Calculated results with some random noise added

Crystal & Case & Method & Result \\
\hline
α-Al2O3 & nearest-neighbour pair of a single Si atom replacing Al and Si substituting for Al & approximate HSE06 & transition level above valence band (+2/-2) 5.8 eV \\
ferroelectric orthorhombic HfO2 & Ti_Hf-Zr_Hf pair & approximate HSE06 & +2/+1 level relative to the VBM 0.54 eV \\